Estimates, from a fitted model

Columns: ML-estimated volume modulus [GPa]; ML-estimated heat of formation [eV/atom]; ML-estimated characteristic Debye temperature [K]
Mn$_{0.94}$Cr$_{0.06}$Fe$_2$O$_4$ = 159 -1.8 508
Sr$_2$PO$_4$ (I4/mmm) = 102 -3.2 452
Ba$_3$Cr$_3$Sb$_5$ = 43.4 -0.65 200
Cs$_{0.75}$Rb$_{0.25}$SbF$_6$ = 10.9 -2.7 161
Sc$_{0.06}$Zr$_{2.94}$Sn$_{0.9}$ = 102 -0.47 246
TaAl$_{12}$ = 87 -0.13 421
Sn(PdSb3)4 = 82 -0.29 207
BiGeSe3 = 39.1 -0.34 185
Ag$_{1.99}$Te$_{0.95}$Se$_{0.05}$ = 59 -0.12 150
Cs$_2$BaF$_4$ = 29.8 -3.4 190
Gd$_{0.95}$Yb$_{0.05}$B$_{12}$ = 211 -0.30 926
palladium dinitride = 127 0.36 421
ZrTa$_2$SnPd$_4$ = 174 -0.58 197
CsV3Ni3Ge4 = 79 -0.35 308
P0.99As0.01 = 25.6 -0.03 302
SrMo$_2$C$_7$ = 158 -0.06 528